- magnesium metal (Mg) (space group Fm3̄m, #225), dilute Si solute: ML-r2SCAN enthalpy of dissolution of the solute from its elemental form 0.09 eV